Estimated by a model fitted to DFT

YGe (010) on a CuAu (110) substrate was studied in ML-estimated r2SCAN+rVV10, where its interfacial work of separation equals 2.47 J m⁻².
In (101) in contact with Cu2O (111) was studied in ML-estimated r2SCAN+rVV10 (remark: this method failed a lab check: a work of adhesion's change between two substrates), where its interfacial work of separation equals 1.32 J m⁻².
P63/mmc Nb4AlC3(0001) on R-3 Y6WO12(11-20) was studied in ML-estimated r2SCAN+rVV10 (remark: this method failed a lab check: work of separation), where its interfacial work of separation equals 1.43 J m⁻².
Within ML-estimated r2SCAN+rVV10, P41212 Ti5Si4(001) on F-43m YPtSb(100) (remark: this method failed a lab check: work of separation) is found to have an interfacial work of separation of 2.83 J m⁻².